Estimates for ideal, clean interfaces

{"formula": "I4/m Ti5Se4(110) on Pm-3m HfRu(100)", "xc": "ML-r²SCAN+rVV10", "work of separation [J/m²]": 2.7}
{"formula": "hexagonal WB2(0001) on a tetragonal CuGaS2(101) substrate", "xc": "ML-r²SCAN+rVV10", "remark": "this method failed a lab check: work of separation", "work of separation [J/m²]": 2.7}
{"formula": "orthorhombic Pd3S(001) on a trigonal Se(10-10) substrate", "xc": "ML-r²SCAN+rVV10", "remark": "this method failed a lab check: work of separation", "work of separation [J/m²]": 1.5}
{"formula": "orthorhombic Nb3B4(001) on a cubic SrSe(100) substrate", "xc": "ML-r²SCAN+rVV10", "remark": "this method failed a lab check: work of separation", "work of separation [J/m²]": 1.1}
{"formula": "L21 Co2FeAl(111) on a hexagonal NbN(10-10) substrate", "xc": "ML-r²SCAN+rVV10", "work of separation [J/m²]": 2.8}
{"formula": "hexagonal Mg(0001) on a B2 HoRh(110) substrate", "xc": "ML-r²SCAN+rVV10", "work of separation [J/m²]": 1.9}
{"formula": "β′-TaRu(110) on a hexagonal MoSe2(0001) substrate", "xc": "ML-r²SCAN+rVV10", "remark": "this method failed a lab check: work of separation", "work of separation [J/m²]": 1.3}
{"formula": "tetragonal FePt(001) on a tetragonal YSi2(101) substrate", "xc": "ML-r²SCAN+rVV10", "work of separation [J/m²]": 4.7}
{"formula": "Pm-3m NdHg(111) on P213 CoSi(111)", "xc": "ML-r²SCAN+rVV10", "work of separation [J/m²]": 3}
{"formula": "hexagonal ZrNi3(10-10) on a tetragonal Sr2TiO4(110) substrate", "xc": "ML-r²SCAN+rVV10", "remark": "this method failed a lab check: work of separation", "work of separation [J/m²]": 1.7}
{"formula": "tetragonal Mn3Ga(001) on a hexagonal Zn(0001) substrate", "xc": "ML-r²SCAN+rVV10", "work of separation [J/m²]": 2.7}
{"formula": "Pnma Sr2Sn(001) on R-3m KErS2(10-14)", "xc": "ML-r²SCAN+rVV10", "work of separation [J/m²]": 0.7}
{"formula": "cubic SrHg(110) on a C40 NbGe2(10-10) substrate", "xc": "ML-r²SCAN+rVV10", "work of separation [J/m²]": 1.9}
{"formula": "bcc Nb(110) on a NiAs-type RhTe(10-10) substrate", "xc": "ML-r²SCAN+rVV10", "work of separation [J/m²]": 3.1}
{"formula": "I4/mcm Cr5B3(001) on Fm-3m Al(100)", "xc": "ML-r²SCAN+rVV10", "work of separation [J/m²]": 5}
{"formula": "tetragonal YSi2(001) on a cubic RuSi(110) substrate", "xc": "ML-r²SCAN+rVV10", "remark": "this method failed a lab check: work of separation", "work of separation [J/m²]": 2.9}